Machine-learning estimates, not calculations

## orthorhombic RuB₂(100)/1T-PdTe₂(0001) stack
ML-predicted r2SCAN+rVV10 results
work of separation: 1.55 J/m²

## Pm-3n W(110) on Pm-3m LaMg(100)
ML-predicted r2SCAN+rVV10 results
work of separation: 2.91 J/m²

## Cu(001) on IrSi(011) (MnP structure)
ML-predicted r2SCAN+rVV10 results
remark: this method has passed no lab check, and failed one on pairs that react
work of separation: 3.09 J/m²

## Be(0001) in contact with anti-CdI2-type Ta₂C(011̄2)
ML-predicted r2SCAN+rVV10 results
remark: this method has passed no lab check, and failed one on pairs that react
work of separation: 3.46 J/m²

## tetragonal MnIr(101)/fcc Cu(100) stack
ML-predicted r2SCAN+rVV10 results
work of separation: 3.45 J/m²

## P4/nmm InBi(001) on I41/amd TbVO4(110)
ML-predicted r2SCAN+rVV10 results
remark: this method failed a lab check: work of separation
work of separation: 0.37 J/m²

## γ′-Cu₃Al(001)/Heusler Co₂FeSi(110) stack
ML-predicted r2SCAN+rVV10 results
work of separation: 3.34 J/m²

## orthorhombic SrHfO₃(101)/orthorhombic KNbO₃(100) stack
ML-predicted r2SCAN+rVV10 results
work of separation: 1.11 J/m²

## Fd-3m YIr2(100) on P-4m2 Ga2AsP(001) [zincblende (100)]
ML-predicted r2SCAN+rVV10 results
remark: this method failed a lab check: work of separation
work of separation: 3.37 J/m²

## C2/m TaAs2(10-1) on I4/mmm In(001)
ML-predicted r2SCAN+rVV10 results
work of separation: 1.03 J/m²

## orthorhombic Nb₃B₄(001)/tetragonal HfO₂(001) stack
ML-predicted r2SCAN+rVV10 results
remark: this method failed a lab check: work of separation
work of separation: 2.42 J/m²

## tetragonal Hf₃Ge₂(110)/cubic NiMnSb(110) stack
ML-predicted r2SCAN+rVV10 results
work of separation: 3.08 J/m²

## monoclinic Ga₂Se₃(010)/rhombohedral CdCl₂(0001) stack
ML-predicted r2SCAN+rVV10 results
work of separation: 0.16 J/m²

## tetragonal CrO₂(101)/monoclinic ZnSiO₃(100) stack
ML-predicted r2SCAN+rVV10 results
remark: this method failed a lab check: work of separation
work of separation: 1.51 J/m²

## hexagonal Hf₅Ge₃(101̄0)/orthorhombic BeSiN₂(010) stack
ML-predicted r2SCAN+rVV10 results
remark: this method failed a lab check: work of separation
work of separation: 2.84 J/m²

## B2 YAg(111)/trigonal CaI₂(0001) stack
ML-predicted r2SCAN+rVV10 results
remark: this method failed a lab check: work of separation
work of separation: 0.32 J/m²

## rhombohedral Bi(0001)/tetragonal Ni₂B(101) stack
ML-predicted r2SCAN+rVV10 results
work of separation: 1.53 J/m²

## Mo(110) in contact with B-terminated aluminium diboride-type YB₂(0001)
ML-predicted r2SCAN+rVV10 results
remark: this method has passed no lab check, and failed one on pairs that react
work of separation: 6.27 J/m²

## tetragonal Zr₂Ni(110)/cubic TiC(100) stack
ML-predicted r2SCAN+rVV10 results
work of separation: 3.18 J/m²

## CuAu(101) in contact with TaN-terminated ε-Fe2N-type Ta₂N(101̄1)
ML-predicted r2SCAN+rVV10 results
remark: this method has passed no lab check, and failed one on pairs that react
work of separation: 2.52 J/m²

## cubic YZn(110)/cubic CsBr(100) stack
ML-predicted r2SCAN+rVV10 results
remark: this method failed a lab check: work of separation
work of separation: 0.5 J/m²

## P-6m2 MoC(10-11) on P63mc MoN(11-20)
ML-predicted r2SCAN+rVV10 results
work of separation: 4.14 J/m²

## Pt(111) on Y2Si2O7(111) (thortveitite structure)
ML-predicted r2SCAN+rVV10 results
remark: this method failed a lab check: a work of adhesion's change between two substrates
work of separation: 0.95 J/m²

## tetragonal AlInAs₂(112) [zincblende (110)]/orthorhombic Sr₂SnS₄(100) stack
ML-predicted r2SCAN+rVV10 results
work of separation: 0.59 J/m²